HfB₁₂(100)/cubic La₂O₃(110) junction by ML-r²SCAN+rVV10 (remark: this method failed a lab check) -> interfacial work of separation 2.01 J/m^2
amorphous Ti59Si41 oxide by ML-r²SCAN (remark: a learned potential made the glass) -> predicted band gap Eg including band-tail states 3.05 eV
amorphous 65.3Al₂O₃-30.5ZrO₂-4.2Ta₂O₅ (mol%) by ML-r²SCAN with HSE06's shift (remark: a learned potential made the glass; this method failed a lab check) -> predicted Tauc bandgap Eg 5.37 eV
Sr₂MnSbO₇ in Imma, #74 by ML-HSE -> predicted VBM–CBM gap 0.15 eV
Y₂In₂Te in R-3m, #166 by ML-r²SCAN -> predicted VBM–CBM gap 0.00 eV
Ca4PbTe5 in I4/m by ML-HSEsol (remark: without LO-TO splitting) -> maximum zone-center phonon frequency (no LO-TO splitting) 186 cm^-1
LaInO₃ (lanthanum indate) in Pnma, #62, (010)-oriented surface by ML-r²SCAN -> valence band maximum below the vacuum level 5.62 eV
CaZrO₃(100)/La₂Si₂O₇(011) heterojunction by ML-r²SCAN+rVV10 with HSE06 band edges -> valence band offset (film relative to the substrate) -0.15 eV
amorphous Ge₃₄Te₆₆ by ML-r²SCAN (remark: a learned potential made the glass) -> static dielectric constant ε0 28.7
amorphous Ge45Hf30Co25 oxide by ML-r²SCAN+rVV10 (remark: a learned potential made the glass) -> Young's modulus 89 GPa
Nb₂GeC (niobium germanium carbide) in P6₃/mmc, #194, (11-24)-oriented surface by ML-r²SCAN -> surface energy γ 2.18 J/m^2
Ag₂Al₂SeS₃ in C2, #5, point defect V_{Ag} by ML-r²SCAN with HSE06 band edges (remark: further charges may be stable) -> acceptor ionization energy (1-/0) 0.34 eV
Mg₂InSbO₆ in R3, #146, point defect Sb_{O} by ML-r²SCAN with HSE06 band edges (remark: further charges may be stable) -> acceptor ionization energy (1-/0) 3.68 eV
Sr₃ZrO₅ in I4/mcm, #140, (110)-oriented surface, from the bulk band edges by ML-HSE -> valence band maximum below the vacuum level 4.73 eV
P₃Sc₁₀Zn₁₆ in R-3m, #166 by ML-r²SCAN -> bulk modulus B 91 GPa
a-SiO₂/a-HfO₂ interface with ZrO_x interlayer (Zr dose 3.6×10¹⁴ cm⁻²) by ML-r²SCAN (remark: a learned potential made the glass; this method failed a lab check; the HfO2 is largely crystalline) -> threshold voltage shift -0.091 V
LiCa2C3H in P4/mbm by ML-r²SCAN -> εs 27.0
CoSb4O6Cl10 in P-1 by ML-r²SCAN+rVV10 -> predicted VBM–CBM gap 1.02 eV
Rb2TiV4Bi2O14 in P31c by ML-r²SCAN+U -> effective hole mass 10.0 m_e
OsRu gate on HfSiO₄ by ML-r²SCAN (remark: a learned potential made the glass; this method failed a lab check) -> eWF 4.67 eV
Tm₂O₃ (thulium(III) oxide) in R-3c, #167 by ML-r²SCANh -> E_form -3.92 eV atom⁻¹
Ca₃Mg₂Al₇ in R-3m, #166, (10-11)-oriented surface by ML-r²SCAN -> work function Φ 3.16 eV
MgBa₇S₈ in P-6m2, #187 by ML-HSE -> predicted VBM–CBM gap 2.91 eV
Pb₃Ni gate on SiO₂ by ML-r²SCAN (remark: a learned potential made the glass) -> work of separation W_sep without relaxation 0.04 J/m^2